A fitted model's guesses (not first-principles results):

The (100) surface of Ba5CdFe4Te11Se in Pmn21 was studied in ML-r²SCAN+rVV10, where its energy of filled surface states above the top of the valence band equals 0.13 eV. The (111) surface of BaCO3 in Pnma was studied in ML-DFT (r2SCAN), where its energy of filled surface states above the top of the valence band equals 0.26 eV. Within ML-DFT (r2SCAN), the (010) surface plane of NbO3Rb in Amm2, no. 38 is found to have an energy of filled surface states above the top of the valence band of 0.20 eV. Within ML-r²SCAN+rVV10, the (210) surface plane of CuK3O in Pm-3m, no. 221 is found to have an energy of filled surface states above the top of the valence band of 0.22 eV. Within ML-DFT (r2SCAN), the (001) surface of SrC2B2O8 in Pnma is found to have an energy of filled surface states above the top of the valence band of 0.46 eV. Within ML-DFT (r2SCAN), the (100) surface plane of AcClO4W in P-1, no. 2 is found to have an energy of filled surface states above the top of the valence band of 0.24 eV. The (010) surface of Ca2Ga2O5 in P21/c was studied in ML-DFT (r2SCAN), where its energy of filled surface states above the top of the valence band equals 0.45 eV. The (100) surface plane of O7Sn2Sr3 in I4/mmm, no. 139 was studied in ML-DFT (r2SCAN), where its energy of filled surface states above the top of the valence band equals 0.35 eV. Within ML-r²SCAN+U, the (110) surface of GaV2O4 in I41/a is found to have an energy of filled surface states above the top of the valence band of 0.22 eV. The (010) surface plane of CoGd2O6 in P212121, no. 19 was studied in ML-DFT (r2SCAN), where its energy of filled surface states above the top of the valence band equals 0.20 eV. The (001) surface plane of N4S13V2 in P-1, no. 2 was studied in ML-r²SCAN+rVV10, where its energy of filled surface states above the top of the valence band equals 0.19 eV. Within ML-DFT (r2SCAN), the (011) surface plane of O5SSi in P212121, no. 19 is found to have an energy of filled surface states above the top of the valence band of 1.3 eV.